Neural-network predictions for materials that may not exist

ML-r2SCAN+rVV10 with HSE06 band edges predicts that rock-salt MgO(100) deposited on orthorhombic Bi2TeO6(010) has an E_v(MgO) - E_v(Bi2TeO6) of 0.05 eV.

ML-r2SCAN+rVV10 with HSE06 band edges gives hexagonal InN(10-10) deposited on tetragonal SnO2(110), lattice match 2 an E_v(InN) - E_v(SnO2) of 1.89 eV.

ML-r2SCAN+rVV10 with HSE06 band edges gives cubic CdS(110) deposited on cubic CuCl(110) an E_v(CdS) - E_v(CuCl) of -0.95 eV.

ML-r2SCAN+rVV10 with HSE06 band edges predicts that orthorhombic GeAsSe(001) deposited on orthorhombic Ca2Si(001) has an E_v(GeAsSe) - E_v(Ca2Si) of -1.26 eV.

ML-r2SCAN+rVV10 with HSE06 band edges gives P42/mnm RuIn3(100) on P21/c LaVO4(001) an E_v(RuIn3) - E_v(LaVO4) of 4.14 eV.

ML-r2SCAN+rVV10 with HSE06 band edges gives cubic BaTe(100) deposited on cubic BeS(111)A, lattice match 2 an E_v(BaTe) - E_v(BeS) of 1.00 eV.

ML-r2SCAN+rVV10 with HSE06 band edges predicts that cubic NaBr(100) deposited on trigonal CaZn2As2(10-11), lattice match 3 has an E_v(NaBr) - E_v(CaZn2As2) of -3.56 eV.

ML-r2SCAN+rVV10 with HSE06 band edges predicts that double perovskite Ca3WO6(001) deposited on trigonal La2O2S(01-11) has an E_v(Ca3WO6) - E_v(La2O2S) of -1.35 eV.

ML-r2SCAN+rVV10 with HSE06 band edges predicts that trigonal SrZn2P2(0001) deposited on hexagonal MoTe2(0001) has an E_v(SrZn2P2) - E_v(MoTe2) of 0.50 eV.

ML-r2SCAN+rVV10 with HSE06 band edges gives cubic ZrOS(100) deposited on rhombohedral KErS2(10-14) (remark: 4f levels left out) an E_v(ZrOS) - E_v(KErS2) of -0.20 eV.

ML-r2SCAN+rVV10 with HSE06 band edges predicts that rock-salt LuN(100) deposited on rhombohedral SbI3(01-12) has an E_v(LuN) - E_v(SbI3) of 1.60 eV.

ML-r2SCAN+rVV10 with HSE06 band edges predicts that orthorhombic MgTi2O5(001) deposited on monoclinic ZnSiO3(100) has an E_v(MgTi2O5) - E_v(ZnSiO3) of 0.39 eV.

ML-r2SCAN+rVV10 with HSE06 band edges gives Pm-3m LaAlO3(110) on Fm-3m CaF2(110) an E_v(LaAlO3) - E_v(CaF2) of 3.27 eV.

ML-r2SCAN+rVV10 with HSE06 band edges gives hexagonal WS2(0001) deposited on vacancy-ordered double perovskite Cs2ZrCl6(111) an E_v(WS2) - E_v(Cs2ZrCl6) of 2.46 eV.

ML-r2SCAN+rVV10 with HSE06 band edges gives InSe(0001) (P-6m2) deposited on tetragonal CuInSe2(110) an E_v(InSe) - E_v(CuInSe2) of -0.19 eV.

ML-r2SCAN+rVV10 with HSE06 band edges gives Pm-3m CsCl(110) on I-42d CuInS2(101) an E_v(CsCl) - E_v(CuInS2) of -2.42 eV.

ML-r2SCAN+rVV10 with HSE06 band edges gives P21/m PbTi3O7(001) on Pm-3m PbTiO3(100) an E_v(PbTi3O7) - E_v(PbTiO3) of -0.01 eV.

ML-r2SCAN+rVV10 with HSE06 band edges predicts that rhombohedral Ge4As2Te7(0001) deposited on monoclinic Cu2SiSe3(010), lattice match 2 has an E_v(Ge4As2Te7) - E_v(Cu2SiSe3) of 0.62 eV.

ML-r2SCAN+rVV10 with HSE06 band edges predicts that orthorhombic ZnGeN2(010) deposited on tetragonal CaO2(001) has an E_v(ZnGeN2) - E_v(CaO2) of 0.91 eV.

ML-r2SCAN+rVV10 with HSE06 band edges predicts that SiC(110) (F-43m) deposited on cubic antiperovskite Ca3PN(110) has an E_v(SiC) - E_v(Ca3PN) of -1.23 eV.

ML-r2SCAN+rVV10 with HSE06 band edges gives trigonal SrMg2Bi2(0001) deposited on cubic CsBr(110) an E_v(SrMg2Bi2) - E_v(CsBr) of 3.89 eV.

ML-r2SCAN+rVV10 with HSE06 band edges gives orthorhombic BaI2(100) deposited on cubic ZnS(100) an E_v(BaI2) - E_v(ZnS) of -0.22 eV.

ML-r2SCAN+rVV10 with HSE06 band edges gives Cmce KO(111) on I4mm Pb2ZrTiO6(100) [perovskite (110)] an E_v(KO) - E_v(Pb2ZrTiO6) of 1.02 eV.

ML-r2SCAN+rVV10 with HSE06 band edges predicts that β-PbF2(111) deposited on cubic YNiBi(110) has an E_v(PbF2) - E_v(YNiBi) of -4.11 eV.